Surrogate-model predictions

estimated r2SCAN+rVV10 run on SrH2 (100) covered by TaB (111) (remark: this method failed a lab check: work of separation) finished: work of separation per unit area = 1.91 J/m^2
estimated r2SCAN+rVV10 run on TmAu (100) covered by Pd3Sn (100) finished: work of separation per unit area = 3.97 J/m^2
estimated r2SCAN+rVV10 run on KN3 (112) covered by MnPt (001) (remark: this method failed a lab check: work of separation) finished: work of separation per unit area = 0.51 J/m^2
estimated r2SCAN+rVV10 run on Ca3BiN (100) covered by WSi2 (001) (remark: this method failed a lab check: work of separation) finished: work of separation per unit area = 1.88 J/m^2
estimated r2SCAN+rVV10 run on TiB (001) covered by Ru (10-10) finished: work of separation per unit area = 5.36 J/m^2
estimated r2SCAN+rVV10 run on TbHg (110) covered by TiAl (001) finished: work of separation per unit area = 3.07 J/m^2
estimated r2SCAN+rVV10 run on NdN (100) covered by Sr3P2O8 (01-12) finished: work of separation per unit area = 0.86 J/m^2
estimated r2SCAN+rVV10 run on ZnSe (100) covered by ThSe (100) (remark: this method failed a lab check: work of separation) finished: work of separation per unit area = 1 J/m^2
estimated r2SCAN+rVV10 run on Cmcm TaB(001) on P63/mmc Zr(10-11) finished: work of separation per unit area = 4.73 J/m^2
estimated r2SCAN+rVV10 run on TaN (10-10) (P-62m) covered by Ta (110) finished: work of separation per unit area = 5.37 J/m^2
estimated r2SCAN+rVV10 run on Ni (111)/lithium metasilicate-structured Li2SiO3 (100) (remark: this method failed a lab check: a work of adhesion's change between two substrates) finished: interface separation energy = 0.63 J/m^2
estimated r2SCAN+rVV10 run on Co2FeAl (110) covered by PtCoO2 (0001) finished: work of separation per unit area = 5.74 J/m^2
estimated r2SCAN+rVV10 run on WB2 (0001) covered by β-W (100) finished: work of separation per unit area = 6.47 J/m^2
estimated r2SCAN+rVV10 run on ZrH2 (101) covered by MnPt (001) finished: work of separation per unit area = 2.75 J/m^2
estimated r2SCAN+rVV10 run on TiSi (110) covered by Cu (111) finished: work of separation per unit area = 2.68 J/m^2
estimated r2SCAN+rVV10 run on AlInN2 (110) [wurtzite (10-10)] covered by BaSiO3 (001) finished: work of separation per unit area = 1.64 J/m^2
estimated r2SCAN+rVV10 run on Si (100) covered by TbTe (100) (remark: this method failed a lab check: work of separation) finished: work of separation per unit area = 1.31 J/m^2
estimated r2SCAN+rVV10 run on NbSe2 (0001) covered by Ti3O (0001) finished: work of separation per unit area = 3.09 J/m^2
estimated r2SCAN+rVV10 run on Cs2TeCl6 (111) covered by CuAl2 (110) (remark: this method failed a lab check: work of separation) finished: work of separation per unit area = 0.47 J/m^2
estimated r2SCAN+rVV10 run on AgMg (110)/B-ended aluminium diboride-structured AlB2 (0001) (remark: this method has passed no lab check, and failed one on pairs that react) finished: interface separation energy = 2.43 J/m^2
estimated r2SCAN+rVV10 run on HfO2 (010) (Pbca) covered by YCo5 (10-10) (remark: this method failed a lab check: work of separation) finished: work of separation per unit area = 1.76 J/m^2
estimated r2SCAN+rVV10 run on Au (111) covered by Ti3O (10-11) finished: work of separation per unit area = 4.05 J/m^2
estimated r2SCAN+rVV10 run on Si (110) covered by SnSb2Te4 (0001) finished: work of separation per unit area = 0.74 J/m^2
estimated r2SCAN+rVV10 run on ScPtSb (110) covered by Be (0001) (remark: this method failed a lab check: work of separation) finished: work of separation per unit area = 2.12 J/m^2
estimated r2SCAN+rVV10 run on ScTe (10-11) covered by NiB (010) finished: work of separation per unit area = 2.27 J/m^2
estimated r2SCAN+rVV10 run on NaI (100) covered by TbTe (100) (remark: this method failed a lab check: work of separation) finished: work of separation per unit area = 0.6 J/m^2
estimated r2SCAN+rVV10 run on Ag (111)/rutile-structured IrO2 (101) (remark: this method has passed no lab check, and failed one on pairs that react) finished: interface separation energy = 1.48 J/m^2
estimated r2SCAN+rVV10 run on Fm-3m Pd(110) on I4/mcm Cr5B3(101) finished: work of separation per unit area = 4.78 J/m^2
estimated r2SCAN+rVV10 run on Pm-3m VIr3(110) on Pm-3m LaZn(100) finished: work of separation per unit area = 4.39 J/m^2
estimated r2SCAN+rVV10 run on MoSe2 (0001) covered by CuS (0001) (remark: this method failed a lab check: work of separation) finished: work of separation per unit area = 0.54 J/m^2
estimated r2SCAN+rVV10 run on BaWO4 (001) covered by SiGe (110) finished: work of separation per unit area = 0.77 J/m^2
estimated r2SCAN+rVV10 run on NaBr (110) covered by LaScO3 (001) finished: work of separation per unit area = 1 J/m^2